These calculated values have been blurred a little, so none is exact

## low quartz (SiO2), As on Si's site next to C on Si's site
approximate HSE06 results
remark: the host may rearrange around As_Si–C_Si(-1)
charge transition level (+1/-1) below the conduction band minimum: 3.53 eV

## monoclinic HfO2, first-neighbour pair formed by the O vacancy and one F atom in place of a host O atom
approximate HSE06 results
remark: at or just beyond a band edge in HSE06
(-2/-3) level measured from the valence band maximum: 5.62 eV

## zinc-blende ZnTe, Cl on the Te sublattice and one H atom in an interstitial position on neighbouring sites
approximate HSE06 results
charge-neutral pair binding energy: 2.96 eV

## alpha-quartz GeO2, Hf on Ge's site next to a vacancy of Ge
approximate HSE06 results
remark: Hf_Ge–v_Ge(-4) may not be converged; v_Ge(-4) may not be converged; v_Ge can rearrange into a lower defect
stabilization energy of the pair in Hf_Ge(0) + v_Ge(-4) → Hf_Ge–v_Ge(-4): 1 eV

## beta-Ga2O3, N-on-O substitution immediately neighbouring one N atom in place of a host O atom
approximate HSE06 results
energy lowering upon pairing, N_O(-1) + N_O(-1) → N_O–N_O(-2): -0.29 eV

## wurtzite AlN, sulfur atom occupying a nitrogen site
approximate HSE06 results
position of the +1/0 level above the VBM: 5.42 eV

## Hf0.5Zr0.5O2 in hafnia's polar orthorhombic form, with Hf and Zr in alternate (001) planes, complex of Si replacing a Hf atom and Sr on the Hf site
approximate HSE06 results
remark: the host may rearrange around Si_Hf–Sr_Hf(0)
binding energy of the neutral pair: 1.95 eV

## rutile SnO2, Zn_Sn-Zn_Sn pair
approximate HSE06 results
remark: the host may rearrange around Zn_Sn–Zn_Sn(0)
E_B (neutral): 2.06 eV

## orthorhombic Si2N2O, nearest-neighbour configuration of one O atom in place of a host N atom and C on the N sublattice
approximate HSE06 results
remark: C_N–O_N(0) has rearranged away from the named sites
+1/0 charge-state transition energy above the VBM: 1.37 eV

## ZrSiO4 [I41/amd], substitutional Al on the Si sublattice paired with P in place of one Si atom
approximate HSE06 results
energy of the +1/0 transition above the valence band top: 0.09 eV

## α-Al2O3, Ti_Al-Zr_Al complex
approximate HSE06 results
E(+1/0) − E_VBM: 5.2 eV

## AlAs, substitutional P on the As sublattice diffusing with a As vacancy [+1], zinc-blende
approximate r2SCAN results
remark: The lowest form's or the saddle's largest moves, in the smaller cell and then in HSE06, add up to over 0.8 Å, so HSE06's value is less sure
migration barrier (in all three dimensions): 2.97 eV

## monoclinic ZrO2, substitutional Mg on the Zr site directly beside a single Ti atom replacing Zr
approximate HSE06 results
-2/-3 level, VBM-referenced: 4.16 eV

## β-Si3N4, substitutional B on the Si sublattice paired with C substituting for N
approximate HSE06 results
transition level above valence band (0/-1): 1.88 eV

## 2H-WSe2 [P63/mmc], nearest-neighbour pair of the P-on-Se substitution and Cl occupying one Se site
approximate HSE06 results
neutral binding energy: 1.77 eV

## crystalline InGaZnO4, with Ga and Zn ordered in rows, first-neighbour pair formed by a single Al atom replacing Zn and a vacant In site
approximate HSE06 results
remark: Al_Zn–v_In(+1) can rearrange into a lower defect; the host may rearrange around Al_Zn–v_In(+1); Al_Zn–v_In can rearrange into a lower defect; the host may rearrange around v_In(0)
binding energy (positive if they attract) (Al_Zn(+1) + v_In(0) → Al_Zn–v_In(+1)): 0.2 eV

## diamond cubic Si [Fd-3m], substitutional C on the Si site as a nearest neighbour of the S_Si substitutional defect
approximate HSE06 results
E_C − ε(+1/0): 0.69 eV

## 4H-SiC, Sc at a site normally held by Si and substitutional Sc on the Si site side by side
approximate HSE06 results
remark: at or just beyond a band edge in HSE06
ε(+1/0) above the valence band maximum: -0.07 eV

## In2O3 [Ia-3], vacancy-mediated chlorine diffusion, bixbyite, on O's site, paired with a vacancy of O, charge +3
approximate HSE06 results
rate-limiting migration barrier (in all three dimensions): 1.96 eV

## zinc-blende GaP, missing P atom
approximate HSE06 results
remark: v_P(-3) can rearrange into a lower defect; v_P can rearrange into a lower defect; a lower state of v_P(-3) may be missing
location of ε(-1/-3) above the valence band edge: 2.05 eV

## wurtzite GaN [P63mc], one As atom in place of a host N atom immediately neighbouring substitutional Mg on the Ga site
approximate HSE06 results
remark: As_N–Mg_Ga can rearrange into a lower defect
complex binding energy, As_N(+1) + Mg_Ga(-1) → As_N–Mg_Ga(0): 0.81 eV

## hafnon, HfSiO4, complex of nitrogen at an oxygen site and phosphorus in place of one silicon atom
approximate HSE06 results
binding energy with pair and constituents neutral: 5.47 eV

## hexagonal La2O3, Hf occupying one La site as a nearest neighbour of a vacancy on the La sublattice
approximate HSE06 results
remark: the host may rearrange around v_La(-1)
fixed-charge binding energy (q = 0): 0.96 eV

## zinc-blende ZnSe, interstitial Mo atoms carrying total charge +3, unpaired electrons: 3
approximate r2SCAN results
rate-limiting migration barrier (in all three dimensions): 1.62 eV